Calculated results with some random noise added

approximate DFT-HSE06 gives La on Hf's site next to interstitial Li in monoclinic HfO2 (space group P21/c) (remark: some electrons of La_Hf–Li_i(-1) may be the host's own) a pairing energy ((La_Hf–Li_i)⁻¹ from La_Hf⁻¹ + Li_i⁰, positive means attraction) of 0.52 eV.

approximate DFT-HSE06 predicts that S on C's site next to Si on C's site in 4H-SiC (space group P63mc) has a pairing energy (Fermi energy at the valence band edge, positive means attraction) of -0.26 eV.